Estimates for ideal, clean interfaces

Within ML-r2SCAN+rVV10, Mo5Ge3(110) on ZrTe2(0001) is found to have a work of separation per unit area of 1.1 J/m^2.
Pm-3m LaPd3(111) on Fm-3m ZrB12(111) was studied in ML-r2SCAN+rVV10, where its work of separation per unit area equals 3.38 J/m^2.